Sm2Be2SiO7 in P-421m by ML-DFT (r2SCAN) -> static dielectric constant 10.8
La4In6FeNiAg8 in P422, No. 89 by ML-DFT (r2SCAN) -> bulk modulus 76 GPa
F-43m ZnS(110) on P2/c MgWO4(010) by ML-r2SCAN+rVV10 (remark: this method failed a lab check) -> work of separation 0.42 J/m²
amorphous As40Ga31S29 by ML-r2SCAN+rVV10 (remark: a learned potential made the glass) -> density 4.28 g/cm³